Values estimated by a neural network for known or invented materials:

ML-r²SCAN predicts that Al₅Ag₁₂Ba₂ [R3̄m, #166] has an absorptive part of the interband relative permittivity at 0.75 eV of 74.
ML-r²SCAN predicts that Ag₄CrTa₂O₃F₁₄ [P6₃mc, #186] has a density of states effective mass for electrons of 23 m0.
ML-r²SCAN+U predicts that the RuMn₂Ba₃O₉(001) surface [Cm, #8] has an estimated energy gap at the surface of 0.5 eV.
ML-r²SCAN gives Al₂NbSc₈HfY₄ [R3̄m, #166] a Poisson's ratio ν of 0.28.